Machine-learning estimates for real and hypothetical materials (not first-principles results)

We ran ML-r2SCAN+rVV10 on ZnGa2GeP4 [I-4] (at 300 K) and found that its isotopically pure lattice thermal conductivity is 59 W/m-K.

We ran ML-r²SCAN on a (100)-oriented surface of Cu$_{2}$Rb$_{2}$Te$_{4}$Ti [P4$_{2}$/mcm, no. 132] (from the bulk band edges) and found that its E$_{vac}$ − E$_{VBM}$ is 4.13 eV.

When a (11$\bar{2}$1)-oriented surface of AsGa$_{2}$Ti$_{6}$ [P$\bar{6}$2m, no. 189] is calculated with ML-RPBE, the RPBE adsorption energy of OH is -2.41 eV.

When an amorphous SiO$_{2}$/HfO$_{2}$ gate stack with 75% Dy–25% In oxide dipole layer is calculated with ML-r²SCAN (remark: a learned potential made the glass; this method failed a lab check; the HfO2 is largely crystalline), the threshold voltage shift ΔV$_{th}$ is -0.316 V.

When Ba$_{2}$O$_{6}$PbU [Fm$\bar{3}$m, no. 225] is calculated with ML-r2SCANh (remark: without LO-TO splitting), the highest-frequency Γ mode without LO–TO splitting is 722 1/cm.

We ran ML-r2SCAN+rVV10 on Rb4CuAgP2 [Pnma] and found that its shear modulus G is 10.7 GPa.

When amorphous Si$_{0.75}$Mg$_{0.25}$O$_{1.03}$N$_{0.48}$ is calculated with ML-r²SCAN (remark: a learned potential made the glass), the ΔE$_{f}$ is -2.25 eV/atom.

We ran ML-PBEsol on NbAs (niobium arsenide) [Fm$\bar{3}$m, no. 225] and found that its resistivity ρ at 300 K is 28.9 micro-ohm cm.

We ran ML-r²SCAN on aluminum dissolved at low concentration in face-centered tetragonal indium and found that its heat of solution with respect to the pure elemental solute is 0.55 eV.

When NaCa2ScO4 [Cmmm] is calculated with ML-r²SCAN, the ε$_{∞}$ (r2SCAN) is 3.60.

When amorphous Sn$_{21}$Ge$_{25}$Si$_{13}$Te$_{41}$ (at.%) is calculated with ML-r2SCAN+rVV10 (remark: a learned potential made the glass), the energy of formation is 0.01 eV/atom.

We ran ML-HSE06 on AlCu$_{3}$O$_{6}$ [Pmma, no. 51] and found that its predicted electronic band gap is 1.47 eV.

When Sb$_{2}$Se$_{2}$Te [P$\bar{3}$c1, no. 165] is calculated with ML-r2SCANh (remark: without LO-TO splitting), the highest-frequency Γ mode without LO–TO splitting is 197 1/cm.

When amorphous Ti61Zr24Al15 oxide is calculated with ML-r²SCAN (remark: a learned potential made the glass), the static dielectric constant ε$_{0}$ is 24.7.

When the LaScO$_{3}$–Na$_{x}$Ag$_{1-x}$TaO$_{3}$ (x = 0.5) heterointerface, strained to LaScO$_{3}$ (001) is calculated with an ML model of a dielectric-dependent hybrid with spin–orbit coupling (remark: this method failed a lab check), the conduction band step from LaScO$_{3}$ to Na$_{0.5}$Ag$_{0.5}$TaO$_{3}$ is -2.24 eV.

When Ta3Co25Ge17 [P2/m] is calculated with ML-r²SCAN, the formation energy per atom is -0.07 eV/atom.